Estimates from a network trained on simulations for possibly hypothetical materials.

With ML-DFT (r2SCAN), we obtain for RuGa (C2/m, #12) a total DOS at the Fermi energy calculated with SOC of 0.402 per eV per atom. With ML-r²SCAN shifted to the HSE06 gap, we obtain for LaGe3H6F7 (Cm, #8) an Abbe number (νd) of 33.9. With ML-DFT (r2SCAN), we obtain for Au7MgAl2 (I4/mmm, #139) an elastic modulus (E) of 72 GPa. Calculations on Sn(Sb) in NbRuSb (F-43m, #216) (in the growth that favours it most) with ML-r²SCAN with HSE06 band edges (remark: further charges may be stable) yield an E_f(q = 0, EF = E_VBM) of 0.77 eV. Calculations on Ba2Co3CuSb4 (P-4m2, #115) with ML-DFT (r2SCAN) yield a total DOS at the Fermi energy calculated with SOC of 0.496 per eV per atom. With ML-r²SCAN+U, we obtain for Y3VO6 (Cmc21, #36) an effective mass of electrons along the crystallographic c axis of 10.8 m0. With ML-r²SCAN+U+rVV10, we obtain for NiOF3 (P-1) a hydrostatic pressure coefficient of the energy gap of -15 meV/GPa. Calculations on BaAgScS3 (Cmcm, #63) with ML-r²SCAN+rVV10 yield an elastic modulus (E) of 81 GPa. With ML-r²SCAN with spin–orbit coupling, we obtain for YWN3 (Pmc21, #26) a VB spin-splitting coefficient α of 0.1223 eV Å. With ML-r²SCAN+rVV10 and r²SCAN, we obtain for MnP3O9 (P212121) a largest thin-film piezoelectric coefficient e31,f of 0.201 C/m2. With ML-DFT (r2SCAN), we obtain for BaVPIrO8 (P-1, #2) a predicted electronic band gap Eg with SOC included of 0.33 eV. Calculations on ScTaO4 (P2/c, #13) (at 300 K) with ML-DFT (r2SCAN) yield a percentage of the inverse lifetime of heat-carrying phonons due to four-phonon collisions of 3.37.